ML estimates for real and hypothetical materials:

ML-r2SCAN meta-GGA run on Sr6HoLa(BO3)6 in R-3, no. 148 finished: ε_ionic = 9.3